# Output of a DFT surrogate for real and hypothetical materials

Compound  Space group  Method  Remark  ω_max(Γ) [cm^-1]
tetragonal Ag2MnSbSe4  I-4  ML-r2SCAN+rVV10  without LO-TO splitting  219
tetragonal MoO2Pa  I4cm  ML-r²SCAN  without LO-TO splitting  549
CaPdGa2  Cmcm  ML-r²SCAN  without LO-TO splitting  215
tetragonal ordered K3OI0.5Cl0.5  P4/mmm  ML-r2SCAN+rVV10  without LO-TO splitting  328